compound, space group, functional, remark, result
rhombohedral MoHF3, R3m, ML-optB86b-vdW, -, formation energy -1.99 eV/atom
a-Al4Ca50Ti46, -, ML-r2SCAN meta-GGA, a learned potential made the glass, density 2.43 g/cm³